Learned estimates of DFT results

non-crystalline Si$_{10}$Te$_{22}$S$_{68}$ | ML-r²SCAN+D3 (remark: a learned potential made the glass) | predicted gap without tail states: 1.56 eV
non-crystalline Ge$_{11}$Sb$_{32}$Se$_{57}$ | ML-HSE06 (remark: a learned potential made the glass) | predicted gap without tail states: 1.90 eV
amorphous Se51Te49 | ML-r²SCAN+D3 (remark: a learned potential made the glass) | predicted gap without tail states: 1.03 eV
amorphous As41Te29Sb30 | ML-HSE06 (remark: a learned potential made the glass) | predicted gap without tail states: 1.27 eV
non-crystalline Si$_{0.68}$Ta$_{0.17}$Al$_{0.15}$O$_{1.364}$N$_{0.431}$ | ML-HSE06 (remark: a learned potential made the glass) | predicted E$_{g}$ including tail states: 3.69 eV
amorphous Ba62Al33Si5 oxide | ML-r2SCAN (remark: a learned potential made the glass) | predicted E$_{g}$ including tail states: 3.34 eV
non-crystalline Ge$_{5}$Se$_{46}$S$_{49}$ | ML-HSE06 (remark: a learned potential made the glass) | predicted gap without tail states: 2.67 eV
non-crystalline Ga$_{11}$Ge$_{14}$Si$_{13}$Se$_{62}$ | ML-r²SCAN+D3 (remark: a learned potential made the glass) | predicted gap without tail states: 1.91 eV
amorphous As42Te53Se5 | ML-HSE06 (remark: a learned potential made the glass) | predicted gap without tail states: 1.37 eV
non-crystalline (MgO)$_{0.67}$(SiO$_{2}$)$_{0.24}$(SrO)$_{0.09}$ | ML-HSE06 (remark: a learned potential made the glass) | predicted E$_{g}$ including tail states: 4.94 eV
non-crystalline Ge$_{36}$Si$_{10}$Sb$_{26}$Se$_{28}$ | ML-r²SCAN+D3 (remark: a learned potential made the glass) | predicted gap without tail states: 1.17 eV
amorphous Al65Si35 oxynitride with 23% N | ML-r2SCAN (remark: a learned potential made the glass) | predicted E$_{g}$ including tail states: 3.48 eV
non-crystalline (Ga$_{2}$O$_{3}$)$_{0.376}$(Y$_{2}$O$_{3}$)$_{0.224}$(SiO$_{2}$)$_{0.4}$ | ML-HSE06 (remark: a learned potential made the glass) | predicted E$_{g}$ including tail states: 4.91 eV
non-crystalline (SiO$_{2}$)$_{0.802}$(Nb$_{2}$O$_{5}$)$_{0.198}$ | ML-HSE06 (remark: a learned potential made the glass) | predicted E$_{g}$ including tail states: 4.92 eV
amorphous Si58Sr28Al14 oxide | ML-r2SCAN (remark: a learned potential made the glass) | predicted E$_{g}$ including tail states: 4.37 eV
non-crystalline Si$_{9}$Sb$_{23}$Te$_{23}$Se$_{45}$ | ML-r²SCAN+D3 (remark: a learned potential made the glass) | predicted gap without tail states: 1.40 eV
non-crystalline Ge$_{15}$As$_{7}$S$_{78}$ | ML-HSE06 (remark: a learned potential made the glass) | predicted gap without tail states: 3.13 eV
non-crystalline As$_{31}$Sb$_{6}$Te$_{63}$ | ML-r²SCAN+D3 (remark: a learned potential made the glass) | predicted gap without tail states: 0.95 eV
non-crystalline Ga$_{35}$As$_{8}$Te$_{57}$ | ML-HSE06 (remark: a learned potential made the glass) | predicted gap without tail states: 1.64 eV
non-crystalline (SrO)$_{0.438}$(SiO$_{2}$)$_{0.379}$(Al$_{2}$O$_{3}$)$_{0.183}$ | ML-HSE06 (remark: a learned potential made the glass) | predicted E$_{g}$ including tail states: 5.23 eV
non-crystalline Si$_{8}$Sb$_{20}$Se$_{72}$ | ML-r²SCAN+D3 (remark: a learned potential made the glass) | predicted gap without tail states: 1.31 eV
non-crystalline Ge$_{45}$Si$_{27}$Se$_{28}$ | ML-r²SCAN+D3 (remark: a learned potential made the glass) | predicted gap without tail states: 1.42 eV
amorphous Ge20As11Al5Se44Te20 | ML-r²SCAN+D3 (remark: a learned potential made the glass) | predicted gap without tail states: 1.40 eV
amorphous Ga30Sb17Se47Te6 | ML-r²SCAN+D3 (remark: a learned potential made the glass) | predicted gap without tail states: 1.67 eV
non-crystalline Te$_{0.52}$Al$_{0.29}$Y$_{0.19}$O$_{1.012}$N$_{0.499}$ | ML-r2SCAN (remark: a learned potential made the glass) | predicted E$_{g}$ including tail states: 2.12 eV
non-crystalline As$_{18}$S$_{82}$ | ML-r²SCAN+D3 (remark: a learned potential made the glass) | predicted gap without tail states: 2.26 eV
amorphous Ge7Al11Se82 | ML-HSE06 (remark: a learned potential made the glass) | predicted gap without tail states: 2.15 eV
non-crystalline Ge$_{52}$As$_{29}$Se$_{19}$ | ML-HSE06 (remark: a learned potential made the glass) | predicted gap without tail states: 1.54 eV
non-crystalline Ga$_{10}$Sb$_{27}$Te$_{63}$ | ML-r²SCAN+D3 (remark: a learned potential made the glass) | predicted gap without tail states: 1.01 eV
non-crystalline (SiO$_{2}$)$_{0.655}$(La$_{2}$O$_{3}$)$_{0.19}$(TiO$_{2}$)$_{0.155}$ | ML-r2SCAN (remark: a learned potential made the glass) | predicted E$_{g}$ including tail states: 3.53 eV
amorphous Si96Y4 oxynitride with 37% N | ML-r2SCAN (remark: a learned potential made the glass) | predicted E$_{g}$ including tail states: 3.52 eV
amorphous Sr55Si26Mg19 oxide | ML-HSE06 (remark: a learned potential made the glass) | predicted E$_{g}$ including tail states: 4.75 eV